Estimates only: a machine-learned model predicted what each named method would give, and no value below is a calculation or measurement. Some random noise has been added.

With the surrogate HSE functional, the association energy (energy released on pairing) for neutral pair from neutral constituents for the Ti vacancy next to Sc replacing Ti in anatase titania works out to -1.52 eV.
Entry for interstitial tungsten sitting between the GdSi film and the Si(110) surface (remark: an idealized interface): surrogate r²SCAN interface segregation energy (referenced to the dopant inside the semiconductor, negative if the best interface site attracts it) = about -3.8 eV.
The entry for the N2Zn2V cluster in diamond-cubic germanium (Fd-3m) (remark: all defects neutral) records the surrogate HSE total vacancy-dopant binding energy as about 5.0 eV.
Evaluating the separation energy per unit area (after relaxation, impurity kept on the side that minimizes the energy) for the interface between Ni(111) and LaInO₃(100) (orthorhombic perovskite type) containing 1.4e15 atoms/cm² of boron (remark: this method failed a lab check: a work of adhesion's change between two substrates) with surrogate r²SCAN+rVV10 gives about 2.0 J m⁻².
The segregation energy obtained with surrogate r²SCAN for a substitutional bismuth atom at the interface of SiGe(001) with an overlayer of ScB₂ (remark: an idealized interface) is about -1.43 eV.
Going by surrogate HSE, the complex binding energy for neutral defects (> 0 is attractive) for Cu on Si's site next to W on Si's site in diamond cubic Si (Fd-3m) should be about 1.0 eV.
With the surrogate r²SCAN functional, the segregation energy (final minus initial energy as the dopant leaves the semiconductor interior for the best interface site) for substitutional aluminum on the Si site sitting between the HfRh (relaxed from COD 1522742) film and the Si(111) surface (remark: an idealized interface) works out to about -1.4 eV.
Note on interstitial ruthenium at the buried interface of Pd₂Ga-covered Si(110) (remark: an idealized interface): best-site segregation energy (interface minus semiconductor interior) with surrogate r²SCAN is about -1.7 eV.
The predicted binding energy (positive if they attract) (between neutral defects) for a Re substitutional on Si complexed with a H interstitial (Re(Si)–H(i)) in zinc-blende SiGe (F-43m, an ordered alloy), using surrogate HSE, is 2.0 eV.
The table lists the surrogate HSE binding energy E_b (positive means attraction) for neutral pair from neutral constituents for O_i–Ni_i in gallium phosphide GaP as about 1.0 eV.
The surrogate r²SCAN functional places the interface segregation energy (referenced to the dopant inside the semiconductor, negative if the best interface site attracts it) for the Pt₂Si/Si(111) interface with an interstitial gold atom (remark: an idealized interface) at about -1.26 eV.
At the surrogate r²SCAN level, the segregation energy (energy change on moving the dopant from inside the semiconductor to its most stable interface site) for tantalum at an interstitial site at the Pd₅B₂/Si(001) interface (remark: an idealized interface) is -2.34 eV.
The surrogate r²SCAN+rVV10 result for the work of separation (relaxed, with the impurity staying on whichever surface gives the lower energy) of the Ru(0001)-on-SiO₂(101) (α-cristobalite structure) interface carrying carbon at a dose of 6.1e14 cm^-2 (remark: this method failed a lab check: a work of adhesion's change between two substrates) is 0.46 J m⁻².
The surrogate r²SCAN prediction for the energy of segregation (dopant at the optimal interface site minus dopant in the semiconductor) of substitutional tellurium on the Ge site at the interface of NiSi₂ on Ge(110) (remark: an idealized interface) is about -1.6 eV.
Surrogate r²SCAN relaxed separation work for AlF₃(112̄0) (rhombohedral trifluoride type) coated with Ni(111), with manganese impurities at 2.9e14 cm⁻² at the boundary (remark: not checked against measurements): about 0.7 J m⁻².
In the case of one vanadium atom in an interstitial position at the interface of Rh on Ge(001) (remark: an idealized interface), the best-site segregation energy (interface minus semiconductor interior) from surrogate r²SCAN is about -3.3 eV.
